The numbers that follow are not calculations or measurements: all are machine-learned estimates of what the specified method would give. Some random noise has been added.

Next is an extra Zr atom between lattice sites directly beside interstitial Pt in SnO (remark: all defects neutral), where surrogate HSE06 puts the pair binding energy at 1.6 eV.
In this work, the relaxed separation work (lower of the values for leaving the impurity on the film or on the substrate) for the Sn(100)/RuB2(210) (ruthenium diboride structure) interface after the addition of Mn at an areal density of 5.1 nm^-2 (remark: not checked against measurements) at the surrogate r2SCAN level is 2.5 J/m².
If you need the bulk-to-interface segregation energy for interstitial Ta at the interface between W (bcc) and Si(111) (remark: an idealized interface), surrogate r2SCAN gives about -2.3 eV.
Density functional theory with surrogate r2SCAN+rVV10 puts the relaxed separation work for an interface holding C at 13.5 atoms per nm² between Cu(111) and B-ended aluminium diboride-type TaB2(0001) (remark: this method has passed no lab check, and failed one on pairs that react) at 1.2 J/m².
Within surrogate r2SCAN, the relaxed separation energy per unit area for an overlayer of Pt(111) on PtCoO2(01-12) (delafossite structure) with 2.9 atoms/nm² of Ti at the buried interface (remark: not checked against measurements) comes to 2.6 J/m2.
The predicted neutral-pair binding energy for O at a site normally held by Si directly beside interstitial Fe in Si (Fd-3m), using surrogate HSE06, is 2.03 eV.
The short answer is that the surrogate r2SCAN relaxed adhesion energy (work per area to split the interface, minimized over which surface keeps the impurity) for a film of TiN(001) on Mo-ended CuAl2-type Mo2B(001) with a sheet density of 8.2e14 Mg atoms per cm² at the interface (remark: not checked against measurements) is 1.24 J/m².
Going by surrogate HSE06, the association energy (energy released on pairing, with all species neutral) for a single Au interstitial in the first coordination shell of the vanadium interstitial in Ge (Fd-3m) should be about 1.03 eV.
Q: What is the surrogate HSE06 binding energy (drop in energy from two distant neutral defects to one neutral pair) for the nearest-neighbour configuration of Y on the Ge sublattice and Zn on the Ge sublattice in germanium? A: 1.3 eV.
For substitutional Te on the Si site at an interface site in the Ta/Si(001) stack (remark: an idealized interface), the surrogate r2SCAN segregation energy (dopant energy at the best interface site minus that inside the semiconductor) is -1.7 eV.
In the surrogate r2SCAN description of substitutional Zn on the Si site located at the SiGe(001)/amorphous SiO1.22N0.52 boundary (remark: an idealized interface; a learned potential made the glass), the segregation energy (final minus initial energy as the dopant leaves the semiconductor interior for the best interface site) is -1.1 eV.
System: the W_i defect at the interface between Zr3Si2 (U3Si2 type) and Ge(110) (remark: an idealized interface); functional: surrogate r2SCAN; interfacial segregation energy: about -2.5 eV.
Method: surrogate r2SCAN; property: energy of segregation (dopant at the optimal interface site minus dopant in the semiconductor); structure: an interstitial Sc atom at the interface of Cd on Si(001) (remark: an idealized interface); value: about -1.9 eV.
At the surrogate r2SCAN level, the segregation energy (dopant energy at the best interface site minus that inside the semiconductor) for Te occupying one Si site located at the Si(110)/NiGe boundary (remark: an idealized interface) is about -2.08 eV.
Next is a single Ru interstitial at the interface between Gd5Si3 and Si(111) (remark: an idealized interface), where surrogate r2SCAN puts the segregation energy (minimum dopant energy over interface sites minus its energy within the semiconductor) at about -2.66 eV.
In this work, the capture energy (drop in energy on adding one neutral interstitial to the neutral cluster) for Sc at an interstitial site added to the vacancy-centred C4V cluster in silicon at the surrogate HSE06 level is 6.1 eV.
